Surrogate-model predictions

- bixbyite In2O3, cadmium replacing an indium atom paired with germanium in place of one indium atom: ML-predicted HSE06 (remark: shallow levels aren't counted) +1/0 ionization level above the VBM 0.51 eV
- germanium, complex of substitutional Be on the Ge sublattice and an O interstitial: ML-estimated HSE06 complex binding energy for total charge 0 0.5 eV
- bulk hexagonal BN, As on the N sublattice adjacent to the Cu_B substitutional defect: estimated HSE06 binding energy for E_F pinned at the valence band's top 4.69 eV
- hafnon, HfSiO4, As on O's site next to Cl on O's site: ML-estimated HSE06 binding energy (Fermi level at the valence band's top) -1.36 eV
- MgO (Fm-3m), H_i defect paired with a single H interstitial at nearest-neighbour distance: surrogate HSE06 (remark: shallow levels aren't counted) (+2/0) level measured from the valence band maximum 3.77 eV
- tetragonal rutile SnO2, Li on the Sn site paired with Mg substituting for Sn: ML-predicted HSE06 (remark: shallow levels aren't counted) location of ε(+1/0) above the valence band edge 0.56 eV
- monoclinic HfO2 (P21/c), Al_Hf substitution paired with a silicon atom occupying an oxygen site: ML-estimated HSE06 (remark: shallow levels aren't counted) ε(+1/-1) − E_V 3.51 eV
- zinc-blende SiGe, nearest-neighbor pair of C in place of one Si atom and Bi on the Si site, an ordered alloy: estimated HSE06 (remark: shallow levels aren't counted) ε(+1/-1) − E_V 0.97 eV
- 4H-SiC, nearest-neighbour pair of Sb substituting for C and one Cl atom in place of a host C atom: ML-estimated HSE06 energy lowering upon pairing, Cl_C(+1) + Sb_C(+1) → Cl_C–Sb_C(+2) -0.17 eV
- bixbyite Sc2O3, nearest-neighbour configuration of substitutional N on the O site and one Li atom in an interstitial position: ML-HSE06 (remark: shallow levels aren't counted) +3/+2 transition level relative to the CBM (downward) 4.16 eV
- litharge-type SnO, nearest-neighbour pair of the C interstitial and one Sr atom in place of a host Sn atom: ML-estimated HSE06 (remark: shallow levels aren't counted) transition level for +2/0 relative to the VBM 0.47 eV
- monoclinic ZrO2, B substituting for Zr next to N on the O site: estimated HSE06 (remark: shallow levels aren't counted) transition level above valence band (+6/+4) 0.71 eV
- c-Si, single Li interstitial and P on the Si sublattice side by side: estimated HSE06 (remark: shallow levels aren't counted) CBM-referenced depth of ε(+2/0) 0.27 eV
- θ-Al2O3, interstitially diffusing Cu with charge +2: surrogate r2SCAN energy barrier for diffusion (excluding formation) 0.28 eV
- zinc-blende BAs, Ta_B-Ti_B complex: ML-HSE06 energy lowering upon pairing, Ta_B(+1) + Ti_B(0) → Ta_B–Ti_B(+1) 0.4 eV
- GaSb, Sc(i) with charge +1, zinc-blende: ML-predicted HSE06 migration energy 1.28 eV
- NiSi, As_Ni-V_Ni pair, orthorhombic: surrogate r2SCAN migration enthalpy 2.33 eV
- β-Si3N4, complex of substitutional La on the Si sublattice and a N vacancy: ML-predicted HSE06 neutral binding energy 5 eV
- Hf0.5Zr0.5O2 in hafnia's polar orthorhombic form, with Hf and Zr in alternate (001) planes, Ta-on-Zr substitution immediately neighbouring Zn occupying one Hf site: ML-estimated HSE06 (remark: shallow levels aren't counted) -1/-2 level, VBM-referenced 5.07 eV
- zinc-blende GaP, -2 state of C on the P site paired with a P vacancy: ML-predicted r2SCAN activation energy for migration 2.68 eV
- CaF2 (Fm-3m), diffusing As interstitials [+3], fluorite-type: ML-estimated r2SCAN rate-limiting migration barrier 1.83 eV
- zircon, ZrSiO4, lithium interstitial beside tantalum on the zirconium site: ML-HSE06 (remark: shallow levels aren't counted) ε(+2/+1) above the valence band maximum 4.58 eV
- 2H-AlN, nearest-neighbor pair of In replacing an Al atom and Be in place of one Al atom: estimated HSE06 (remark: shallow levels aren't counted) transition level above valence band (0/-1) 1.03 eV
- 2H-WSe2 (P63/mmc), Mg on W's site next to interstitial Co: ML-estimated HSE06 binding energy (positive if they attract) (between neutral defects) 1.86 eV